Approximate values from a learned model

* La₄GaAgS₈ [P3̄m1]: ML-HSE06+D3 estimated band gap 2.24 eV
* Al₅In₂BO₁₂ [P1̄]: ML-DD-r2SCANH with spin-orbit coupling estimated band gap 6.68 eV